Estimated by a model fitted to DFT

Compound & Space group & System & Method & Result \\
\hline
sinoite (Si2N2O) & - & vacancy left by a missing O atom and substitutional Cd on the Si site side by side & estimated HSE06 & binding energy at E_F = the conduction band's bottom 0.28 eV \\
α-quartz SiO2 & - & Nb on Si's site next to a vacancy of Si & ML-estimated HSE06 & charge-conserving binding energy for Nb_Si(0) + v_Si(-2) → Nb_Si–v_Si(-2) 3.98 eV \\
zinc-blende AlAs & - & first-neighbour pair formed by a single Si atom replacing As and the C_As substitutional defect & ML-predicted HSE06 & binding energy for all-neutral constituents -0.36 eV \\
silicon & - & 1NN complex of one Be atom in place of a host Si atom with one Li atom in an interstitial position & ML-HSE06 & binding energy when E_F lies at the valence band's top 0.98 eV \\
4H-SiC & - & first-neighbour pair formed by the Be_Si substitutional defect and an extra N atom between lattice sites & ML-HSE06 & binding energy associated with Be_Si(-2) + N_i(0) → Be_Si–N_i(-2) 0.95 eV \\
In0.5Ga0.5As, with In and Ga in alternate (001) planes (the real alloy is mostly random) & - & complex of a single Al atom replacing In and a single S atom replacing As at nearest-neighbour separation & ML-estimated HSE06 & binding energy (positive if they attract) (between neutral defects) -0.09 eV \\
h-BN & P63/mmc & complex of gallium substituting for boron and silicon at a boron site & ML-predicted HSE06 & pair binding energy at total charge -1 0.86 eV \\
beta-Ga2O3 & - & interstitial Ga and I at a site normally held by O on neighbouring sites & ML-estimated HSE06 & pair binding energy at total charge +2 -0.22 eV \\
zinc-blende GaAs & - & Be_Ga-Br_As pair & ML-predicted HSE06 & neutral-state association energy 1.63 eV \\
diamond & - & nearest-neighbor pair of interstitial hydrogen and interstitial iron & estimated HSE06 & binding energy at E_F = mid-gap 1.93 eV \\
wurtzite ZnO & - & Na substituting for Zn paired with one As atom in place of a host O atom at nearest-neighbour distance & surrogate HSE06 & binding energy (Fermi level at the valence band's top) 4.22 eV \\
baddeleyite-type HfO2 & - & Si at a site normally held by O and an interstitial F atom on neighbouring sites & estimated HSE06 & binding energy for Si_O(-2) + F_i(-1) → Si_O–F_i(-3) 0.22 eV \\